Machine-learning estimates, not calculations

Task: estimate the ML-predicted HSE06 result for the 1NN complex of the H interstitial with a single Mg atom replacing In in InGaZnO4 [P2/m] (an ordered alloy).
Answer: binding energy of the neutral pair 3.2 eV